Neural-network predictions for materials that may not exist

formula & space group & theory & direct contribution to the absorption coefficient at 589 nm [per μm] \\
\hline
Cd$_{4}$Pd$_{3}$PbF$_{24}$ & Cm & ML-r2SCAN shifted to the HSE06 gap & 0 \\
C6H18MgHgN4Te5Sb2 & P-1 & ML-r2SCAN+rVV10 shifted to the HSE06 gap & 0 \\
CaSb$_{2}$Te$_{4}$ & P$\bar{1}$ & ML-r2SCAN+rVV10 shifted to the HSE06 gap & 38 \\
Ra3CaIrO6 & R-3c & ML-r2SCAN shifted to the HSE06 gap & 2 \\
ordered Cs₀.₇₅K₀.₂₅Ti & #47 & ML-r2SCAN shifted to the HSE06 gap & 24 \\
NpO$_{2}$(SbO$_{3}$) & R3 & ML-r2SCAN+rVV10 shifted to the HSE06 gap & 0 \\
TlIn(CO$_{3}$)$_{2}$ & C2/c & ML-r2SCAN shifted to the HSE06 gap & 0 \\
SrCrSn(PO4)3 & R-3 & ML-r2SCAN+U shifted to the HSE06 gap & 0 \\